Estimated by a model fitted to DFT

When I4/mcm Co2B(101) on Pm-3m KMgF3(100) is calculated with ML-estimated r²SCAN+rVV10 (remark: this method failed a lab check: work of separation), the interfacial work of separation is 0.8 J m⁻².
We ran ML-estimated r²SCAN+rVV10 on KHgF₃(100) on top of ZrSiO₄(110) and found that its interfacial work of separation is 1.82 J m⁻².
We ran ML-estimated r²SCAN+rVV10 on AlB2-type YSi₂(11-20) on top of CoB(001) and found that its interfacial work of separation is 3.09 J m⁻².
We ran ML-estimated r²SCAN+rVV10 on BiInO₃(010) on top of B₆As(10-11) and found that its interfacial work of separation is 2.78 J m⁻².
We ran ML-estimated r²SCAN+rVV10 on YPd₃(110) on top of YbHg(100) and found that its interfacial work of separation is 3.18 J m⁻².
When NiFe₂O₄(100) [spinel (110)] on top of BaSrTi₂O₆(100) [perovskite (110)] is calculated with ML-estimated r²SCAN+rVV10, the interfacial work of separation is 2.59 J m⁻².
We ran ML-estimated r²SCAN+rVV10 on LaSeF(10-12) on top of Ge(110) and found that its interfacial work of separation is 1.09 J m⁻².
We ran ML-estimated r²SCAN+rVV10 on Pm-3m MgAu(100) on Fd-3m ZrMo2(100) and found that its interfacial work of separation is 3.2 J m⁻².
We ran ML-estimated r²SCAN+rVV10 on Ti₃AlC(100) on top of AlP(110) (remark: this method failed a lab check: work of separation) and found that its interfacial work of separation is 1.88 J m⁻².
When R-3m Bi2Te3(0001) on P63/mmc WSe2(0001) is calculated with ML-estimated r²SCAN+rVV10, the interfacial work of separation is 0.26 J m⁻².
When Ca₂Ta₂O₇(100) on top of SiO₂(001) (P4₁2₁2) is calculated with ML-estimated r²SCAN+rVV10, the interfacial work of separation is 2.6 J m⁻².
When Cd(0001) on top of AlAs(111)A is calculated with ML-estimated r²SCAN+rVV10 (remark: this method failed a lab check: work of separation), the interfacial work of separation is 0.92 J m⁻².
We ran ML-estimated r²SCAN+rVV10 on Au(001) on top of Ca-terminated CaZrO₃(010) (orthorhombic perovskite type) (remark: this method failed a lab check: a work of adhesion's change between two substrates) and found that its interfacial work of separation is 1 J m⁻².
We ran ML-estimated r²SCAN+rVV10 on Cr(110) on top of TiSi-terminated Ti₅Si₃(0001) (Mn5Si3 type) (remark: this method has passed no lab check, and failed one on pairs that react) and found that its interfacial work of separation is 3.66 J m⁻².
We ran ML-estimated r²SCAN+rVV10 on P63/mmc InGaO3(0001) on Pnna BiTaO4(010) and found that its interfacial work of separation is 0.96 J m⁻².
When TiSi₂(021) (Cmcm) on top of VRh₃(110) is calculated with ML-estimated r²SCAN+rVV10, the interfacial work of separation is 4.97 J m⁻².
We ran ML-estimated r²SCAN+rVV10 on PbTe(111) on top of BiCuS₂(100) and found that its interfacial work of separation is 0.43 J m⁻².
When Cu₃Au(111) on top of NbSi₂(0001) (C40 type) is calculated with ML-estimated r²SCAN+rVV10 (remark: this method has passed no lab check, and failed one on pairs that react), the interfacial work of separation is 3.23 J m⁻².
We ran ML-estimated r²SCAN+rVV10 on MoP(10-10) on top of BiTaO₄(110) (remark: this method failed a lab check: work of separation) and found that its interfacial work of separation is 1.21 J m⁻².
We ran ML-estimated r²SCAN+rVV10 on Fm-3m Cu(100) on Pm-3m RbGeI3(100) (remark: this method failed a lab check: work of separation) and found that its interfacial work of separation is 0.83 J m⁻².
We ran ML-estimated r²SCAN+rVV10 on FeSn(10-10) on top of Cu₂O(111) (remark: this method failed a lab check: work of separation) and found that its interfacial work of separation is 1.72 J m⁻².
We ran ML-estimated r²SCAN+rVV10 on Fm-3m Al(110) on P-4m2 Si3Ge(110) [diamond structure (100)] (remark: this method failed a lab check: work of separation) and found that its interfacial work of separation is 1.93 J m⁻².
We ran ML-estimated r²SCAN+rVV10 on Mo₂GaC(0001) on top of cubic GeTe(111) (remark: this method failed a lab check: work of separation) and found that its interfacial work of separation is 2.65 J m⁻².
We ran ML-estimated r²SCAN+rVV10 on P42/mnm RuO2(110) on Fm-3m GeTe(110) (remark: this method failed a lab check: work of separation) and found that its interfacial work of separation is 1.16 J m⁻².